Approximate values: calculated results with some random noise added.

Property: Schottky barrier to the conduction band; system: AlF3(11−20) (rhombohedral trifluoride type) covered by Ag(111); approximate r2SCAN+rVV10 with HSE06 band edges value: 1.30 eV.
For a system consisting of IrSb3(110) (Im-3) covered by Hf(0001) (P63/mmc) (remark: this method failed a lab check: a barrier's change between two metals on one substrate), the approximate r2SCAN+rVV10 with HSE06 band edges Schottky barrier to the conduction band is about 0.6 eV.
We report the approximate r2SCAN with HSE06 band edges Schottky barrier to the conduction band for a Hf2Pd/Ge(110) Schottky junction (remark: this method failed its lab check) as about 0.3 eV.
The approximate r2SCAN+rVV10 with HSE06 band edges prediction for the Schottky barrier to the conduction band of HfO2(110) (polar orthorhombic hafnia structure) covered by Cu(001) is 2.20 eV.
For reference, the approximate r2SCAN+rVV10 with HSE06 band edges Schottky barrier to the conduction band for Mg3NF3(100) (Pm-3m) covered by Ti3Al(0001) (P63/mmc) (remark: this method failed a lab check: a barrier's change between two metals on one substrate) is about 1.9 eV.
Turning to a PtSi/Si(110) Schottky junction, with segregated O (remark: this method failed its lab check), the approximate r2SCAN with HSE06 band edges Schottky barrier to the conduction band amounts to about 0.3 eV.
Property: Schottky barrier to the conduction band; system: a Sc/AlGaSb2(110) Schottky junction (remark: this method failed a lab check: a barrier's change between two contacts on one III–V crystal; this method failed a lab check: a barrier's change between two nitrides or other such compounds on Si or Ge); approximate r2SCAN with HSE06 band edges value: -0.08 eV.
Here the Schottky barrier to the conduction band for BeO(0001)A (P63mc) covered by Hf2Ge(112) (I4/mcm) (remark: this method failed a lab check: a barrier's change between two metals on one substrate) is given by approximate r2SCAN+rVV10 with HSE06 band edges as about 4.46 eV.
For BeSiN2(010) (Pna21) covered by K(100) (Im-3m) (remark: this method failed a lab check: a barrier's change between two metals on one substrate), approximate r2SCAN+rVV10 with HSE06 band edges gives the Schottky barrier to the conduction band as 3.3 eV.
The entry for Ti2Pd3 on 3C-SiC(110) (remark: this method failed its lab check) records the approximate r2SCAN with HSE06 band edges Schottky barrier to the conduction band as about 0.19 eV.
Next is LaGaO3(110) (Pnma) covered by Tl(0001) (P63/mmc) (remark: this method failed a lab check: a barrier's change between two metals on one substrate), where approximate r2SCAN+rVV10 with HSE06 band edges puts the Schottky barrier to the conduction band at 1.54 eV.
Within approximate r2SCAN+rVV10 with HSE06 band edges, the Schottky barrier to the conduction band for Ba2ZrO4(001) (I4/mmm) covered by ScSb(100) (Fm-3m) (remark: this method failed a lab check: a barrier's change between two metals on one substrate) comes to 0.1 eV.
In this work, the Schottky barrier to the conduction band for a Zr3Ga2/diamond(001) Schottky junction (remark: this method failed its lab check) at the approximate r2SCAN with HSE06 band edges level is 4.1 eV.
Our approximate r2SCAN+rVV10 with HSE06 band edges estimate of the Schottky barrier to the conduction band for Fm-3m Rh(111) on Pnma Sb2Se3(100) (remark: this method failed a lab check: a barrier's change between two metals on one substrate) is 0.82 eV.
